Properties predicted by machine learning:

Formula & Symmetry & Method & Remark & Result \\
\hline
tetragonal Al2 N4 W1 & I$\bar{4}$, No. 82 & ML-r²SCAN+rVV10 & - & estimated band gap 2.43 eV \\
orthorhombic Ge2 In1 Li1 N4 (110) & Pmn2$_{1}$, No. 31 & ML-r2SCAN & - & ionization energy 5.38 eV \\
In$_{0.5}$Al$_{0.125}$Ga$_{0.375}$As–Ge heterointerface, pseudomorphic on GaAs(001) & - & ML-HSE06+SOC & this method failed a lab check & hole barrier from the first layer into the second -0.45 eV \\
rhombohedral Ge3 Mg2 Si1 (20$\bar{2}$5) & R$\bar{3}$m, No. 166 & ML-r2SCAN & - & work function 4.16 eV \\
amorphous Ta40Ca36Hf24 oxide & - & ML-r²SCAN+rVV10 & a learned potential made the glass & density 6.84 g/cm³ \\
silicon aluminum magnesium oxide glass (Si$_{0.57}$Al$_{0.22}$Mg$_{0.21}$O$_{1.68}$) & - & an ML model of a learned potential & - & density 2.46 g/cm³ \\
TaB in contact with GaN(0001) & - & ML-r2SCAN & - & interface energy 1.69 J/m² \\
hexagonal sodium disulfide & P6$_{3}$/mmc, No. 194 & ML-HSE06 & - & electronic permittivity 3.52 \\